Estimates, from a fitted model

# ML-estimated bandgap [electron volts]
Na2FeAg6Te4Se: 0.66
NaTmSi2O6: 7.08
Cu2ZnSn0.37Si0.63S4: 2.23
Na0.04Li0.96Nd2RuO6: 1.39
NaCaSb: 1.37
Ti(WS4)2: 1.22
Al0.39Ga1.61O3: 5.22
FeGe2H3O5: 2.77
Li2O19Sb4Se4: 4.23
Cd0.97Zn0.03S: 2.45
P2CO2: 4.05
Ba6CdP8Ge4: 1.14
SnS0.91Se0.09: 1.09
Zn0.51Cd2.49P2: 0.80
Cs2Sn0.2Si0.8S3: 3.18
Si2.97Ge0.03N4: 5.24
Sr5DyNbGeO7: 2.13
Rb3TbI6: 3.66
CuHg0.04Zn1.96InS4: 1.96
Ag2SnHgS4: 1.38
TlTb0.94Sm0.06SnS4: 1.83
SrVO2N: 1.78
CrSeCl: 1.42
NaNbS2O7: 3.52